Formula & Functional & Remark & Result \\
\hline
amorphous Y41Si32Al27 oxide & ML-HSE06 hybrid DFT & a learned potential made the glass & predicted gap with tail states 5.57 eV \\
amorphous Mg54Al24Si13Ti9 oxide & ML-HSE06 hybrid DFT & a learned potential made the glass & predicted gap with tail states 4.75 eV \\
amorphous silicon yttrium lanthanum oxynitride (Y/(Si+Y+La) = 0.42, La/(Si+Y+La) = 0.03, N/(N+O) = 0.12) & ML-HSE06 hybrid DFT & a learned potential made the glass & predicted gap with tail states 4.90 eV \\
Si$_{0.56}$Al$_{0.44}$O$_{1.78}$ glass & ML-r2SCAN meta-GGA & a learned potential made the glass & predicted gap with tail states 4.63 eV \\
As$_{16}$Ge$_{11}$Se$_{73}$ glass & ML-HSE06 hybrid DFT & a learned potential made the glass & predicted E$_g$ (without band tails) 2.30 eV \\
amorphous Si61La30Mg9 oxynitride with 12% N & ML-r2SCAN meta-GGA & a learned potential made the glass & predicted gap with tail states 3.74 eV \\
Ga$_{11}$Ge$_{13}$Se$_{59}$Te$_{17}$ glass & ML-HSE06 hybrid DFT & a learned potential made the glass & predicted E$_g$ (without band tails) 1.83 eV \\
amorphous Si57Sc29Ti14 oxide & ML-r2SCAN meta-GGA & a learned potential made the glass & predicted gap with tail states 3.36 eV \\
As$_{28}$S$_{33}$Sb$_7$Se$_{11}$Si$_{21}$ glass & ML-HSE06 hybrid DFT & a learned potential made the glass & predicted E$_g$ (without band tails) 2.39 eV \\
As$_{27}$Ge$_{22}$S$_{51}$ glass & ML-HSE06 hybrid DFT & a learned potential made the glass & predicted E$_g$ (without band tails) 2.47 eV \\
Si$_{0.35}$Y$_{0.27}$Sr$_{0.24}$Al$_{0.14}$O$_{1.555}$ glass & ML-HSE06 hybrid DFT & a learned potential made the glass & predicted gap with tail states 5.40 eV \\
Mg$_{0.51}$La$_{0.27}$Si$_{0.22}$O$_{1.355}$ glass & ML-r2SCAN meta-GGA & a learned potential made the glass & predicted gap with tail states 4.08 eV \\
As$_{38}$Ge$_{20}$Se$_{42}$ glass & ML-r²SCAN+D3 & a learned potential made the glass & predicted E$_g$ (without band tails) 1.50 eV \\
amorphous Sb61Ta29Al10 oxide & ML-r2SCAN meta-GGA & a learned potential made the glass & predicted gap with tail states 2.92 eV \\
As$_{24}$Si$_4$Te$_{72}$ glass & ML-r²SCAN+D3 & a learned potential made the glass & predicted E$_g$ (without band tails) 0.97 eV \\
As$_{12}$Bi$_{70}$Si$_{18}$ glass & ML-r²SCAN+D3 & a learned potential made the glass & predicted E$_g$ (without band tails) 1.29 eV \\